Estimates, from a fitted model

# ML-estimated static dielectric constant; ML-estimated Debye temperature θ_D [kelvin]; ML-estimated band gap [eV]; ML-estimated volume modulus [GPa]; ML-estimated melting temperature [kelvins]
ScMn2Nb0.7Ta0.3O6 | 23.3 490 2.61 159 1890
Mg5Ta0.89Nb3.11O15 | 16.3 560 4.22 152 1895
Ba2HoTaCe0.0054La0.0126O6.04 | 33.2 420 4.51 156 2885
Ba3Mn5In4Ir3O26 | 16.4 360 0.90 113 1543
Sr7V4Cu2O19 | 12.2 380 2.18 86 1714
BaCu3GeTeS4 | 11.4 270 1.76 57 1184
Tl4SnO4 | 16.3 140 2.09 25.7 847
Sr2BaTi2O7 | 104 470 3.38 133 1945
SrHfSi3O9 | 7.8 520 6.98 121 1952
CaSiP2 | 16.3 380 2.06 65 1592
Ba3ScTa3O12 | 28.5 380 4.21 128 2009
GdTiSbO6 | 20.1 460 3.53 146 1949
Ba1.8Sr0.2Ce0.016YNbO6.032 | 43.0 450 3.80 142 2589
YBiSe2O | 69 210 0.75 65 1435
Fe1.955N0.0027P0.0243O3 | 22.0 570 2.22 209 1725
Sr2YSbO6 | 16.1 480 4.14 144 2465
MgTa2TiO8 | 27.5 500 3.70 175 1926
Sr6Ge2As2O15 | 10.9 410 4.66 91 1803
SnBr (F-43m, #216) | 23.2 130 1.34 18.4 489
Pt0.97S1.6Se0.4 | 18.0 240 0.86 50 1253
Rb3TcCl7 | 6.2 160 2.08 15.2 775
LiNdO2 | 22.2 420 5.08 108 1932
PtCrZrO6 | 17.5 490 1.80 217 1913
SrHoO3 | 20.0 380 4.67 117 2331
Ba5Mg2Nb2P6O27 | 9.5 400 3.90 65 1562
MgGd2SiO6 | 16.4 520 6.69 166 2148
NdGaS3 | 17.5 300 2.34 75 1399
KInO2 (Pna2_1, #33) | 9.2 320 3.49 64 1623
Ga0.53Sc0.47N | 18.2 590 3.52 167 2101
Yb2GeO5 | 11.8 390 4.35 122 2230
Ba3Bi2As4O16 | 15.6 300 3.57 63 1389
F3KSr | 6.9 340 10.26 43.7 1372